{"compound": "chalcopyrite AgAlTe2", "system": "Ag-on-Al antisite defect", "method": "ML-r²SCAN+rVV10 with HSE06 band edges", "remark": "further charges may be stable", "transition level below conduction band (0/-1) [eV]": 1.85}
{"compound": "rhombohedral La3ONS2", "space_group": "R3m, rhombohedral", "method": "ML-r²SCAN shifted to the HSE06 gap", "efficiency of an ideal solar cell 0.5 μm thick by direct absorption [%]": 2.6}
{"compound": "SrAg4Cu2", "space_group": "I4/mmm", "method": "ML-r2SCAN", "cohesive energy [eV/atom]": 3.07}
{"compound": "Bi14MoP7S8", "space_group": "R3m", "method": "ML-r²SCAN+rVV10", "interband ε2 (1.25 eV)": 14.3}
{"compound": "monoclinic C15H21BrO", "space_group": "P21, monoclinic", "method": "ML-r²SCAN+rVV10 shifted to the HSE06 gap", "direct absorption at 589 nm [per μm]": 0.0}
{"compound": "AlSb/Al0.375Ga0.625Sb heterostructure, strained to AlAs0.25Sb0.75 (001)", "method": "ML-HSE06 + spin-orbit coupling", "estimated first layer's gap [eV]": 1.35}
{"compound": "orthorhombic LaMg6In6", "space_group": "Immm, orthorhombic", "method": "ML-r2SCAN", "reflectance (550 nm) [%]": 73.5}
{"compound": "P2/c InNbO4(010) on I-4 Cu2ZnSnS4(001)", "method": "ML-r²SCAN+rVV10", "interface dipole [eV]": -0.13}